BaOsF in Cmce by ML-DFT (r2SCAN) -> mass density 8.8 g/cm3
orthorhombic LiCa4Ti2B3O13 in Ama2 by ML-DFT (r2SCAN) -> polaron binding energy for electrons 325 meV
tetragonal CoPt5Mg in P4/mmm by ML-DFT (r2SCAN) -> stiffness matrix element C44 97 GPa
monoclinic Ba2Ni2As2N in C2/m by ML-DFT (r2SCAN) -> volume per atom 21 Å³ per atom